Machine-learning estimates, not calculations

estimated r2SCAN predicts that W migration by the interstitial mechanism in ZnTe [F-43m] (zinc-blende, charge +2) has an energy barrier for diffusion (excluding formation) of 1.22 eV.
surrogate r2SCAN predicts that vacancy-assisted Se on Te sites (with V_Te) in the 0 charge state in zinc-blende CdTe has a kinetic barrier to long-range diffusion of 1.86 eV.
estimated r2SCAN gives Sb atom at an interstitial site [+3] in ZrO2 [P21/c] (monoclinic) a long-range migration barrier of 2.39 eV.
ML-estimated r2SCAN predicts that Sb interstitial [+1] in rutile GeO2 has a migration barrier of 0.88 eV.
ML-r2SCAN predicts that the interstitial Mo atom carrying total charge +2 in tetragonal SrTiO3 has a migration barrier of 1.78 eV.
ML-predicted HSE06 predicts that Ca_i, q = +2 in GaP [F-43m] (zinc-blende) has a rate-limiting migration barrier of 1.49 eV.
surrogate r2SCAN gives interstitial vanadium diffusion in hafnium orthosilicate (HfSiO₄) [I4₁/amd, tetragonal] (zircon-type, q=+1) a migration barrier of 0.82 eV.
estimated r2SCAN gives the +1 state of Mg-site Fe with an adjacent Mg vacancy in rock-salt MgO a long-range migration barrier of 2.82 eV.
ML-estimated r2SCAN predicts that Y_Ti with a neighbouring V_Ti with charge -5 in TiO2 [P42/mnm] (rutile) has a migration enthalpy of 2.01 eV.